Surrogate-model predictions

compound; space group; system; functional; remark; result
beta-silicon nitride; P6₃/m; B_Si-Ca_Si; surrogate HSE06; -; complex binding energy for B_Si⁻¹ + Ca_Si⁰ ⇌ (B_Si-Ca_Si)⁻¹ (energy cost of separating the pair) 1.15 eV
zircon-type ZrSiO₄; -; F_O-Zn_Si; ML-predicted HSE06; shallow levels aren't counted; donor level (+1/0) above E_v 0.87 eV
La2O3; P-3m1; Nb migration by the vacancy mechanism, hexagonal, on La's site, paired with a vacancy of La, charge -1; ML-r2SCAN; -; migration barrier 2.04 eV
diamond-cubic silicon; -; migration of the Ag_Si–V_Si pair, q=+1; ML-predicted r2SCAN; -; migration barrier 1.31 eV
calcium fluoride; Fm-3m; P_Ca-V_Ca; ML-HSE06; -; complex binding energy for neutral pair from neutral constituents (energy cost of separating the pair) 7.78 eV
cubic Y2O3; Ia-3; vacancy of O next to interstitial Mn; ML-predicted HSE06; -; complex binding energy for V_O⁺² + Mnᵢ⁺³ ⇌ (V_O-Mnᵢ)⁺⁵ (energy cost of separating the pair) -1.52 eV
4H-silicon carbide; P6₃mc; H_C-Crᵢ; ML-HSE06; -; complex binding energy for H_C⁻¹ + Crᵢ⁰ ⇌ (H_C-Crᵢ)⁻¹ (energy cost of separating the pair) 3.07 eV
polar orthorhombic hafnium oxide; Pca2₁; Fe_Hf-Si_Hf; ML-predicted HSE06; -; complex binding energy for neutral pair from neutral constituents (energy cost of separating the pair) 0.38 eV
zinc-blende gallium arsenide; -; Ag_Ga-Nᵢ; ML-estimated HSE06; -; complex binding energy for Ag_Ga⁻¹ + Nᵢ⁺¹ ⇌ (Ag_Ga-Nᵢ)⁰ (energy cost of separating the pair) 0.75 eV
zinc-blende cadmium telluride; -; Be interstitial migration, q=+2; ML-predicted r2SCAN; -; migration barrier 0.67 eV
tungstenite (tungsten disulfide); P6₃/mmc; F_S-F_S; ML-predicted HSE06; shallow levels aren't counted; acceptor level (0/-1) above E_v 1.5 eV
theta-alumina; C2/m; Hf_Al-Cᵢ; surrogate HSE06; shallow levels aren't counted; transition level (+4/+3) above E_v 0.06 eV